Crystal; Space group; System; Method; Remark; Result
gadolinium scandium oxide (GdSc₃O₆); Pcca; -; ML-HSE06; -; electronic contribution to the dielectric constant 4.16
MgTe₀.₁₈₇₅Se₀.₈₁₂₅/GaAs interface, pseudomorphic on InP(001); -; -; ML-HSE06 + spin-orbit coupling; this method failed a lab check; VBO (MgSe₀.₈₁₂₅Te₀.₁₈₇₅ relative to GaAs) -1.38 eV
SrSiO₂(OH)₂; P2₁2₁2₁; -; ML-r²SCAN and HSE06; -; total (electronic + ionic) dielectric constant 7.8
monolayer MoTe2 on Td-WTe2; -; -; ML-r²SCAN+rVV10 with HSE06 band edges; this method failed a lab check; Schottky barrier to the conduction band 0.97 eV
C₈H₆BrCl₃O; P1̄; -; ML-r²SCAN+rVV10; -; conduction-band effective mass 5.1 m_e
cobalt chromium oxide (Co₂CrO₅); C2/c; (310) slab; ML-r²SCAN+U+rVV10; -; IP 6.32 eV
Bi₂O(PO₄); C2/c; (110) slab, from the bulk band edges; ML-r2SCAN; -; IP 4.93 eV
Ta-Tc-Os compound Ta₂TcOs; Fm3̄m; -; ML-r2SCAN; -; estimated band gap 0.00 eV